Surrogate-model predictions

an Au(111)/Mg-terminated cubic perovskite-structured KMgF3(001) stack was studied in surrogate r²SCAN+rVV10 (remark: this method failed a lab check: a work of adhesion's change between two substrates), where its work of separation equals 0.47 J/m². P21/c HfO2(10-1)/I41/a SrWO4(101) was studied in surrogate r²SCAN+rVV10, where its work of separation equals 0.97 J/m².